KSc$_3$N$_4$ (R$\bar{3}$m, No. 166)
functional: ML-GGA-PBEsol
K$_0$: 139 GPa

V$_2$Te$_3$I$_4$ (P$\bar{3}$m1, No. 164)
functional: ML-r2SCAN+D4
G-modulus: 10 GPa

LaNiIn (P$\bar{6}$2m, No. 189), one indium and one nickel atom with their lattice sites swapped, charge: 0
functional: ML-r²SCAN
formation energy of a close antisite pair: 1.2 eV

NaF(100)/KLaTe$_2$(10$\bar{1}$4) heterojunction
functional: ML-r2SCAN+rVV10 with HSE06 band edges
VBO (NaF − KLaTe$_2$): -5.1 eV

PdTi$_4$Mg$_2$ (R$\bar{3}$m, No. 166)
functional: ML-r²SCAN
K$_0$: 86 GPa

NiMnSe$_2$ (P$\bar{4}$m2, No. 115)
functional: ML-r2SCAN+rVV10
plasma frequency: 2.3 eV

CaAgScTe3 (C2/m)
functional: ML-r2SCAN+rVV10
K$_0$: 47 GPa

LiBaAlS$_3$ (P2$_1$/c, No. 14), (10$\bar{1}$) face
functional: ML-r²SCAN
E$_{vac}$ − E$_{VBM}$: 4.9 eV

a-Se$_{0.59}$Si$_{0.25}$Sb$_{0.16}$
functional: ML-r2SCAN+D3
remark: a learned potential made the glass
estimated band gap E$_g$ excluding band-tail states: 1.9 eV

Ni(111) on Ta$_2$Si(101) (CuAl2 type)
functional: ML-r2SCAN+rVV10
remark: this method failed a lab check
work of separation: 4.7 J m-2

NbCoNiZn (I$\bar{4}$m2, No. 119), (001) face
functional: ML-r²SCAN
surface energy σ: 2.5 J m-2

Sr$_2$CaPtS$_6$ (P2$_1$/c, No. 14)
functional: ML-r²SCAN
remark: without LO-TO splitting
highest Γ-point phonon frequency: 409 cm⁻¹

K$_{0.5}$Ag$_{0.5}$TaO$_3$–AgTa$_{0.75}$Sb$_{0.25}$O$_3$ heterointerface on a (001) SrSn$_{0.25}$Ti$_{0.75}$O$_3$ substrate
functional: an ML model of a dielectric-dependent hybrid with spin–orbit coupling
remark: this method failed a lab check
CBO (AgTa$_{0.75}$Sb$_{0.25}$O$_3$ − K$_{0.5}$Ag$_{0.5}$TaO$_3$): 0.1 eV

GaH$_{12}$Se$_3$S$_9$NCl$_2$ (P$\bar{1}$, No. 2)
functional: ML-HSE
estimated VBM–CBM gap: 3.2 eV

TiFeSn5 (P4/mmm)
functional: ML-r²SCAN
K$_0$: 68 GPa

Th$_2$MgVSbN$_4$ (P4/nmm, No. 129)
functional: ML-HSE
estimated VBM–CBM gap: 0.0 eV

C$_{26}$H$_{26}$Br$_2$N$_4$O$_2$ (P$\bar{1}$, No. 2)
functional: ML-HSE
estimated VBM–CBM gap: 3.7 eV

RuAl(100)/Cu$_2$O(110)
functional: ML-r2SCAN+rVV10
remark: this method failed a lab check
work of separation: 3.7 J m-2

SiC (F$\bar{4}$3m, No. 216), point defect $\mathrm{Al_{Si}}$, at the chemical potential limit most favorable to the defect
functional: ML-r2SCAN with HSE06 band edges
remark: further charges may be stable
formation energy ΔE$_f$ with the Fermi level at the center of the bandgap: 1.1 eV

CuSbTe (Pnma, No. 62), point defect $\mathrm{V_{Cu}}^{0}$, μ_Cu at the Cu-rich limit
functional: ML-r²SCAN
defect formation enthalpy ΔH$_f$: 0.0 eV

Sr$_2$PtAs$_2$ (C2/m, No. 12)
functional: ML-r²SCAN
G-modulus: 32 GPa

MgCo2Sn5 (P42/m)
functional: ML-r²SCAN
plasma frequency: 2.4 eV

Al$_2$OSe$_2$ (C2/m, No. 12)
functional: ML-r2SCAN+D4
K$_0$: 35 GPa

a-C$_{0.56}$H$_{0.32}$O$_{0.12}$ (mass density 1.844 g cm⁻³)
functional: ML-r2SCAN+rVV10
remark: a learned potential made the glass
ΔE$_{form}$: -0.2 eV/atom